AlPd3 (Pm-3m) by ML-r2SCAN => cohesive energy 4.5 eV/atom
Sr10Zr7Hg2Sb7Au7 (No. 8) by ML-r2SCAN => unscreened intraband plasma energy 1.7 eV